ML-r2SCAN+rVV10 predicts that Ni₃Sn₄(100) (C2/m) on red lead (110) (Pbam) has a shortest distance across of 1.83 Å.
ML-r2SCAN+rVV10 predicts that I4/mmm Ba2SnO4(001) on Immm Nb3B4(001) has a shortest distance across of 2.09 Å.
ML-r2SCAN+rVV10 predicts that strontium(0001) (P6₃/mmc) on ScAl₃N₄(010) (Cm) [wurtzite (11-20)] has a shortest distance across of 2.45 Å.
ML-r2SCAN+rVV10 predicts that dinickel germanide (100) (Pnma) on silicon nitride (101̄0) (P31c) has a shortest distance across of 1.85 Å.
ML-r2SCAN+rVV10 gives Ta₄AlC₃(0001) (P6₃/mmc) on cadmium sulfide (112̄0) (P6₃mc) a shortest distance across of 2.48 Å.
ML-r2SCAN+rVV10 gives dysprosium(101̄0) (P6₃/mmc) on gadolinium orthogallate (001) (Pnma) a shortest distance across of 2.17 Å.
ML-r2SCAN+rVV10 gives BaAgSb(112̄0) (P6₃/mmc) on copper gallium diselenide (101) (I4̄2d) a shortest distance across of 2.49 Å.
ML-r2SCAN+rVV10 gives P-1 Ca2V2O7(001) on I-42m Ag2ZnSnS4(110) a shortest distance across of 2.10 Å.
ML-r2SCAN+rVV10 gives KErS₂(101̄4) (R3̄m) on cadmium selenide (111)A (F4̄3m) a shortest distance across of 2.66 Å.
ML-r2SCAN+rVV10 predicts that platinum(111) (Fm3̄m) on barium iodide (001) (Pnma), lattice match 3 has a shortest distance across of 2.70 Å.
ML-r2SCAN+rVV10 predicts that copper(100) (Fm3̄m) on boron arsenide (110) (F4̄3m) has a shortest distance across of 2.09 Å.
ML-r2SCAN+rVV10 predicts that C2/m TiO(20-1) on Cmcm CrB(111) has a shortest distance across of 2.10 Å.
ML-r2SCAN+rVV10 gives C2/c GdNbO4(010) on R-3m RbLaSe2(10-14) a shortest distance across of 2.48 Å.
ML-r2SCAN+rVV10 gives indium monoselenide (0001) (R3m) on silicon carbide (100) (F4̄3m) a shortest distance across of 2.04 Å.
ML-r2SCAN+rVV10 gives BaSiN₂(010) (Cmce) on gadolinium aluminate (001) (Pnma) a shortest distance across of 2.70 Å.
ML-r2SCAN+rVV10 predicts that molybdenum monocarbide (112̄0) (P6̄m2) on PtAl(100) (P2₁3) has a shortest distance across of 2.04 Å.